Approximate values: calculated results with some random noise added.

Approximate DFT-r2SCAN puts the migration barrier (within the (0 0 1) plane) for Al migration by the interstitial mechanism in SiC (P63mc, 4H, charge +3) at 2.5 eV.
Checked the approximate DFT-r2SCAN migration barrier (in all three dimensions) for migration of the $\mathrm{Zn_{Y}}$–$\mathrm{V_{Y}}$ pair in yttrium oxide (Y$_{2}$O$_{3}$) (Ia$\bar{3}$, No. 206, bixbyite, net charge -4) (remark: The guest and the vacancy have formal charges of one sign, so they may repel, and be kept together only by the definition) and got 2.6 eV.
System: $\mathrm{Na_{i}}$ migration in strontium titanate (SrTiO$_{3}$) (I4/mcm, No. 140, tetragonal, singly positive); functional: approximate DFT-r2SCAN; migration barrier (in all three dimensions): 0.72 eV.
Approximate DFT-HSE06 puts the migration barrier (along [0 0 1]) for migration of the $\mathrm{Hf_{Ti}}$–$\mathrm{V_{Ti}}$ pair in titanium dioxide (TiO$_{2}$) (P4$_{2}$/mnm, No. 136, rutile, net charge -4) at about 1.67 eV.
The value we adopt for the approximate DFT-r2SCAN migration barrier (along [0 1 0]) of $\mathrm{Be_{i}}$ migration in IGZO (InGaZnO$_{4}$) (P2/m, No. 10, ordered crystalline, doubly positive) is 1.41 eV.
For reference, the approximate DFT-r2SCAN migration barrier (along [1 0 1]) for $\mathrm{Ta_{i}}$ migration in hafnium oxide (HfO$_{2}$) (P2$_{1}$/c, No. 14, monoclinic, doubly positive, unpaired electrons: 1) is about 3.0 eV.
Next is migration of the $\mathrm{Sc_{Ti}}$–$\mathrm{V_{Ti}}$ pair in titanium dioxide (TiO$_{2}$) (P4$_{2}$/mnm, No. 136, rutile, net charge -5) (remark: The guest and the vacancy have formal charges of one sign, so they may repel, and be kept together only by the definition), where approximate DFT-r2SCAN puts the migration barrier (in all three dimensions) at 2.4 eV.
The entry for migration of the $\mathrm{Ga_{Mg}}$–$\mathrm{V_{Mg}}$ pair in magnesium oxide (MgO) (Fm$\bar{3}$m, No. 225, rock-salt, singly negative) records the approximate DFT-r2SCAN migration barrier (in all three dimensions) as 2.4 eV.
With exchange and correlation described by approximate DFT-HSE06, the migration barrier (along [0 1 0]) for interstitial vanadium diffusion in alumina (Al$_{2}$O$_{3}$) (C2/m, No. 12, θ-phase, triply positive, unpaired electrons: 2) is about 0.96 eV.
For $\mathrm{Co_{i}}$ migration in magnesium oxide (MgO) (Fm$\bar{3}$m, No. 225, rock-salt, net charge 0, unpaired electrons: 1), the approximate DFT-HSE06 migration barrier (in all three dimensions) is 0.84 eV.
For $\mathrm{Br_{i}}$ migration in boron arsenide (BAs) (F$\bar{4}$3m, No. 216, zinc-blende, singly positive), the migration barrier (in all three dimensions) expected from approximate DFT-HSE06 is about 1.41 eV.
If you need the migration barrier (in all three dimensions) for $\mathrm{Zr_{i}}$ migration in gallium antimonide (GaSb) (F$\bar{4}$3m, No. 216, zinc-blende, singly positive, unpaired electrons: 3) (remark: If the spin changes on the way, to 1 unpaired electrons, the barrier in r2SCAN could be as low as 1.47 eV), approximate DFT-r2SCAN gives 1.51 eV.
Approximate DFT-r2SCAN migration barrier (in all three dimensions) for migration of the $\mathrm{S_{As}}$–$\mathrm{V_{As}}$ pair in boron arsenide (BAs) (F$\bar{4}$3m, No. 216, zinc-blende, net charge 0) (remark: In r2SCAN the search met a form with two or more host atoms on other elements' sites, 4.0 eV under the path's top; The program warned of excitonic_instability at the lowest form or on the highest hop, so an electronic state may not be the lowest; At the highest saddle the closed shell isn't the lowest electronic state): about 6.70 eV.
Entry for migration of the $\mathrm{Be_{Mg}}$–$\mathrm{V_{Mg}}$ pair in magnesium oxide (MgO) (Fm$\bar{3}$m, No. 225, rock-salt, doubly negative): approximate DFT-HSE06 migration barrier (in all three dimensions) = 1.84 eV.
We report the approximate DFT-HSE06 migration barrier (in all three dimensions) for $\mathrm{Ta_{i}}$ migration in strontium titanate (SrTiO$_{3}$) (I4/mcm, No. 140, tetragonal, net charge +5) as 3.25 eV.
For a system consisting of K migration by the interstitial mechanism in BN (P63/mmc, hexagonal, charge +1), the approximate DFT-HSE06 migration barrier (within the (0 0 1) plane) is 0.52 eV.
In the case of $\mathrm{Ga_{i}}$ migration in yttrium fluoride (YF$_{3}$) (Pnma, No. 62, orthorhombic, triply positive), the migration barrier (along [0 1 0]) from approximate DFT-r2SCAN is 2.53 eV.
